# Approximate values from a learned model for materials that may not exist

When SrRaGe [I4/mmm] is calculated with ML-r²SCAN, the bulk modulus K is 24.7 GPa.